amorphous Si72Al25Zn3 oxide was studied in ML-r²SCAN+rVV10 (remark: a learned potential made the glass), where its ρ equals 2.39 g/cm^3. a-Ga17.8Ta15.8O66.3 was studied in ML-r²SCAN+rVV10 (remark: a learned potential made the glass), where its ρ equals 6.45 g/cm^3. Within ML-r²SCAN+rVV10, amorphous Fe68Y32 oxynitride with 24% N (remark: a learned potential made the glass) is found to have a ρ of 5.23 g/cm^3. amorphous lithium-germanium-tellurium-sulfur (27 at.% Li, 10 at.% Ge, 36 at.% Te and 27 at.% S) was studied in ML-r²SCAN+rVV10 (remark: a learned potential made the glass), where its ρ equals 4.34 g/cm^3. Within ML-r²SCAN+rVV10, a-In34.8W2.68Zr0.76O61.76 (remark: a learned potential made the glass) is found to have a ρ of 6.92 g/cm^3. a-Zr30.3Ge3O66.7 was studied in ML-r²SCAN+rVV10 (remark: a learned potential made the glass), where its ρ equals 5.43 g/cm^3. Within ML-r²SCAN+rVV10, a-Mg33.3La15.6O39.9N11.2 (remark: a learned potential made the glass) is found to have a ρ of 4.47 g/cm^3. Within ML-r²SCAN+rVV10, amorphous Te43La39Ti18 oxide (remark: a learned potential made the glass) is found to have a ρ of 5.51 g/cm^3. Within ML-r2SCAN, cobalt-zirconium-tantalum metallic glass (68 at.% Co, 19 at.% Zr and 13 at.% Ta) (remark: a learned potential made the glass) is found to have a ρ of 9.76 g/cm^3. a-Al21.7Hf20.1O29.1N29.1 was studied in ML-r²SCAN+rVV10 (remark: a learned potential made the glass), where its ρ equals 6.96 g/cm^3. Within ML-r²SCAN+rVV10, amorphous B62As19P19 oxide (remark: a learned potential made the glass) is found to have a ρ of 2.54 g/cm^3. amorphous Ge15Ga12S41Te32 was studied in ML-r²SCAN+rVV10 (remark: a learned potential made the glass), where its ρ equals 4.16 g/cm^3.